Machine-learning estimates, not calculations

ML-estimated r2SCAN+rVV10 predicts that Fd-3m Fe3O4(111) on P-3m1 Cs2PtC2(10-10) (remark: this method failed a lab check: work of separation) has a work of separation per unit area of 0.9 J/m^2.
ML-estimated r2SCAN+rVV10 predicts that the hexagonal YB2(10-11)/orthorhombic ZnSiN2(120) interface (remark: this method failed a lab check: work of separation) has a work of separation per unit area of 2.6 J/m^2.
ML-estimated r2SCAN+rVV10 predicts that the orthorhombic NiSb2(010)/orthorhombic AlGaN2(010) [wurtzite (10-10)] interface (remark: this method failed a lab check: work of separation) has a work of separation per unit area of 1.3 J/m^2.
ML-estimated r2SCAN+rVV10 predicts that the rhombohedral MgPdF6(01-12)/orthorhombic LiC(011) interface has a work of separation per unit area of 0.8 J/m^2.
ML-estimated r2SCAN+rVV10 gives the tetragonal NbPd3(101)/tetragonal BaSe3(100) interface (remark: this method failed a lab check: work of separation) a work of separation per unit area of 3.4 J/m^2.
ML-estimated r2SCAN+rVV10 gives the Nb(110)/V-terminated V3Si(001) (A15 structure) interface (remark: this method has passed no lab check, and failed one on pairs that react) an interface separation energy of 4.2 J/m^2.
ML-estimated r2SCAN+rVV10 gives Pm-3m ScPt3(100) on I41/amd YSi2(001) a work of separation per unit area of 5.3 J/m^2.
ML-estimated r2SCAN+rVV10 predicts that the cubic TaIr3(100)/orthorhombic Ba3P4(110) interface (remark: this method failed a lab check: work of separation) has a work of separation per unit area of 2.7 J/m^2.
ML-estimated r2SCAN+rVV10 gives the hexagonal YSi2(11-20)/hexagonal Nb3S4(11-20) interface a work of separation per unit area of 1 J/m^2.
ML-estimated r2SCAN+rVV10 predicts that the cubic Co2MnGa(110)/trigonal BeF2(10-11) interface (remark: this method failed a lab check: work of separation) has a work of separation per unit area of 0.6 J/m^2.
ML-estimated r2SCAN+rVV10 gives Ccce AuSn4(010) on Fm-3m CaSe(100) (remark: this method failed a lab check: work of separation) a work of separation per unit area of 0.5 J/m^2.
ML-estimated r2SCAN+rVV10 gives the W(100) [Im-3m]/cubic CuCl(110) interface (remark: this method failed a lab check: work of separation) a work of separation per unit area of 2.5 J/m^2.
ML-estimated r2SCAN+rVV10 gives P4/mbm Nb3B2(100) on Pnnm Ti2Se(110) a work of separation per unit area of 4.3 J/m^2.
ML-estimated r2SCAN+rVV10 predicts that the tetragonal Hf2Si(001)/monoclinic Y2SiO5(10-1) interface (remark: this method failed a lab check: work of separation) has a work of separation per unit area of 1.8 J/m^2.
ML-estimated r2SCAN+rVV10 predicts that the cubic ErMg(111)/cubic MgAu(110) interface has a work of separation per unit area of 2.2 J/m^2.
ML-estimated r2SCAN+rVV10 gives C2/m Al2O3(100) on Fm-3m NaCl(100) a work of separation per unit area of 0.3 J/m^2.